Estimated by a model fitted to DFT

estimated r2SCAN+rVV10 gives a film of L12 VIr3(100) on orthorhombic CoGe2(201) a work of separation of 4.64 J/m². estimated r2SCAN+rVV10 predicts that Fm-3m LaS(100) on P6/mmm ThNi2(0001) has a work of separation of 2.16 J/m². estimated r2SCAN+rVV10 gives a film of cubic TiIr3(111) on cubic V3Ge(100) a work of separation of 5.09 J/m². estimated r2SCAN+rVV10 gives a film of cubic GaN(100) on tetragonal Sr4P2O(110) a work of separation of 2.28 J/m². estimated r2SCAN+rVV10 predicts that a film of monoclinic CuAl(001) on bcc Cr(100) has a work of separation of 3.4 J/m². estimated r2SCAN+rVV10 predicts that I4/mmm ZrAl3(001) on Fm-3m Ag(110) has a work of separation of 2.35 J/m². estimated r2SCAN+rVV10 gives I4/mcm Ta2Ni(110) on R-3m MgCN2(01-12) (remark: this method failed a lab check: work of separation) a work of separation of 1.81 J/m². estimated r2SCAN+rVV10 predicts that a film of tetragonal TiAl(001) on cubic NiAl(110) has a work of separation of 4.06 J/m². estimated r2SCAN+rVV10 gives a film of orthorhombic Nb5B6(010) on tetragonal KInTe2(211) (remark: this method failed a lab check: work of separation) a work of separation of 2.19 J/m². estimated r2SCAN+rVV10 predicts that a film of tetragonal TaAs(001) on fcc Au(111) has a work of separation of 3.13 J/m². estimated r2SCAN+rVV10 gives a film of orthorhombic AuSn4(001) on fcc Rh(111) a work of separation of 2.73 J/m². estimated r2SCAN+rVV10 gives P63/mmc AuSn(0001) on Pm-3m Ni3Si(111) a work of separation of 2.62 J/m². estimated r2SCAN+rVV10 predicts that the CuPd(110)/MoC(10−11) (tungsten carbide type) interface (remark: this method has passed no lab check, and failed one on pairs that react) has a work of separation of 3.49 J/m². estimated r2SCAN+rVV10 predicts that a film of 413 MAX phase AlTi4N3(0001) on trigonal BaMg2Sb2(0001) (remark: this method failed a lab check: work of separation) has a work of separation of 2.16 J/m². estimated r2SCAN+rVV10 predicts that Fm-3m PtSn2(111) on Fm-3m HfN(100) has a work of separation of 1.5 J/m². estimated r2SCAN+rVV10 gives the CuAu(101)/NaTaO3(120) (orthorhombic perovskite type) interface (remark: this method failed a lab check: a work of adhesion's change between two substrates) a work of separation of 0.55 J/m².